Calculated results with some random noise added

Q: What does approximate HSE06 give for the Au_Si-Ge_Si pair in silicon?
A: The thermodynamic 0/-1 level above the valence band is 1.33 eV.

Task: estimate the approximate HSE06 result for a complex of Ca substituting for Hf and a S_O substitution in monoclinic HfO2 in P21/c.
Answer: 0/-2 charge-state transition energy above the VBM 2.94 eV